Rough figures, taken from calculations and perturbed at random

monoclinic HfO2, interstitial F atom adjacent to the Si_Hf substitutional defect; approximate HSE06 (remark: Si_Hf–F_i can rearrange into a lower defect; F_i can rearrange into a lower defect); stabilization energy of the pair in Si_Hf(0) + F_i(-1) → Si_Hf–F_i(-1): 0.7 eV
C (Fd-3m), Cl migration by the interstitial mechanism, diamond-cubic, charge -1; approximate r2SCAN (remark: The program warned of excitonic_instability at the lowest form or on the highest hop, so an electronic state may not be the lowest; At the highest saddle the closed shell isn't the lowest electronic state; If the spin changes on the way, to 2 unpaired electrons, the barrier in r2SCAN could be as low as 2.56 eV; If the spin changes on the way, to 2 unpaired electrons, the barrier in HSE06 could be as low as 2.89 eV); activation energy for migration (in all three dimensions): 2.97 eV